Estimates, from a fitted model

# ML-estimated total thermal conductivity [W/m·K]; ML-estimated volume modulus [gigapascals]; ML-estimated atomic volume [Å³]; ML-estimated formation energy [eV per atom]; ML-estimated Debye temperature Θ_D [K]
Ga6Zr2Cu9O22 is 2.65 162 10.91 -1.78 471
Ho1.97Ni0.03O3 is 7.5 153 14.72 -3.89 395
Ho0.0192Tm0.9408S is 28.2 99 19.94 -2.25 258
RbCo2O2 is 3.87 52 16.24 -1.26 271
Zr3Sb4V3 is 3.93 105 19.79 -0.63 316
P21/c ZnAsO3F is 2.93 66 12.47 -1.81 376
S0.16Sb2Se2.84 is 0.80 29.4 26.9 -0.26 174
Ba4Nb2O9 is 1.84 72 17.85 -3.17 303
I23 Ba4Sb6O19 is 3.79 107 14.97 -2.22 393
TiSbO2 (P63/mmc, #194) is 16.6 96 15.30 -2.24 356
Cu2.7Co0.3NO0.396 is 2.44 125 11.82 0.02 298
KTi2BSe6 is 0.86 25.1 24.4 -1.03 191
TcF4 is 2.76 27.4 13.06 -2.28 291
Ag9SbW2Se10 is 0.238 32.2 23.9 -0.23 127
B3S4 is 9.5 15.4 19.07 -0.46 294
NiSn2Te4 is 2.45 33.5 27.8 -0.26 157
Na2SnSe2 (Cmc21, #36) is 0.80 23.8 26.7 -0.90 202
Ag12Ge4S13 is 0.294 38.3 21.1 -0.27 164
BIO is 4.58 12.9 24.8 -1.44 175
CaZnP2 is 2.56 67 19.58 -0.83 393
Rb2CaH12S2O14 is 0.87 23.2 11.61 -1.52 300
DyZn0.97Ni0.03AsO is 2.53 91 17.23 -1.99 291
CoPPd is 13.5 177 12.39 -0.55 349
ZrZn3SiH6O10 is 1.72 83 9.76 -1.97 437
Sm2Er2Lu2Si6O21 is 3.20 155 12.85 -3.55 474
SrGa2Si2 (P-3m1, #164) is 6.7 64 22.0 -0.35 365
Cu3Fe2S4 is 3.81 74 16.94 -0.44 299
Zn3Ge3Te6AsSe is 1.05 36.9 27.6 -0.33 204
ZnN is 8.2 134 11.24 0.10 447
TiNbSb is 9.6 123 18.97 -0.49 300
Zn0.9Mg0.1Se is 5.3 63 23.0 -0.92 271
I-42d ZnSnP0.3As1.7 is 2.64 63 24.7 -0.25 289